Estimates, from a fitted model

For each compound: ML-estimated Debye temperature θ_D [K]; ML-estimated modulus of compression [gigapascals]
VSnSi2 = 400 114
MnGa$_2$Pd = 299 117
In$_9$YP$_3$ = 200 54
Ti$_{0.9}$H$_{0.1}$N$_{0.935}$ = 872 287
Ti$_4$Ba$_9$Bi$_9$ = 144 29.6
Ag$_{12}$Sb$_4$S$_{13}$ (I$\bar{4}$3m) = 126 27.8
Fe$_2$MnSn$_{0.8}$Sb$_{0.2}$ = 328 107
HfZrTiBPt = 331 173